Properties predicted by machine learning for possibly hypothetical materials.

Formula  Symmetry  Theory  Remark  Predicted electronic band gap [eV]
tetragonal Bi7HoPr16Te8  No. 141  ML-DFT-HSE06  4f levels left out  0.00
orthorhombic TaGaO4  No. 47  ML-DFT-HSE06  -  3.72
monoclinic NdKS2  No. 14  ML-DFT-HSE06  4f levels left out  3.08
hexagonal NiY6S5  No. 178  ML-DFT-HSE06  -  0.00
GeH10C10O5  Cmcm  ML-PBE0  -  5.24
Ba3NiGa3Bi3O12Te  R3  ML-DFT-HSE06  -  3.02
orthorhombic PdMgCa2Se4  No. 18  ML-DFT-HSE06  -  1.16
monoclinic Mn2CoBiO6  No. 14  ML-DFT-HSE06  -  1.77
monoclinic TiGeBi2O7  No. 15  ML-DFT-HSE06  -  3.75
monoclinic SnTl2Fr2Cl6  No. 14  ML-DFT-HSE06  -  3.41
tetragonal Mn2Mg2Sr  No. 139  ML-DFT-HSE06  -  0.00
CuP4S3I  Cmce  ML-DFT-HSE06  -  2.48
monoclinic B30H22P8O2  No. 15  ML-DFT-HSE06  -  4.21
trigonal Mg2BaN2  No. 164  ML-DFT-HSE06  -  2.00
monoclinic SnSeS  No. 14  ML-HSE06 with spin-orbit coupling  -  2.21
triclinic C13H16N2S  No. 2  ML-DFT-HSE06  -  3.84